Values estimated by a neural network for materials that may not exist:

When an orthorhombic AcTeI(013) slab (Pmmn) is calculated with ML-r2SCAN+D4, the surface energy is 0.26 J/m².
We ran ML-r2SCAN+rVV10 with HSE06 band edges on the α-Li₃N (112̄0)/cubic PbSe (110) heterointerface and found that its valence band offset of the film with respect to the substrate is -0.28 eV.
When Ag (111) on top of Nb₂O₅ (110) (B-type pentoxide structure) is calculated with ML-r2SCAN+rVV10 with HSE06 band edges, the electron Schottky barrier is 1.27 eV.
When monoclinic SrBaFrIO₆ (C2/c) is calculated with ML-r2SCAN and HSE06, the static ε_r is 13.1.
When triclinic C₁₇H₁₇N₃O₄ (P1) is calculated with ML-r2SCAN+rVV10, the electron band mass is 8.4 mₑ.
When a film of HfOs on H-terminated diamond (111) is calculated with ML-r2SCAN with HSE06 band edges (remark: this method failed a lab check), the electron Schottky barrier is 4.42 eV.
We ran ML-r2SCAN+rVV10 on tetragonal CsBr₄Al (I4₁/amd) and found that its E_f is -1.60 eV/atom.
We ran ML-r2SCAN on monoclinic RbBe₄P₃ (rubidium beryllium phosphide) (P2₁/c) and found that its high-frequency dielectric constant ε_∞ (r2SCAN) is 7.24.
We ran ML-r2SCAN+rVV10 on orthorhombic Sr₄Mg₂O₇ (strontium magnesium oxide) (Cmmm) and found that its predicted E_gap is 2.33 eV.
We ran ML-r2SCAN+rVV10 on 2L-VNi₂Te₃ (remark: this method failed a lab check) and found that its interlayer separation energy is 0.357 J/m².
We ran ML-r2SCAN on a tetragonal CaAs₂Se₄(001) slab (P4₁2₁2) and found that its VBM depth below vacuum is 5.64 eV.
When 1L-WSe₂ on a Ni (111) electrode is calculated with ML-r2SCAN+rVV10 with HSE06 band edges (remark: this method failed a lab check), the electron Schottky barrier is 0.83 eV.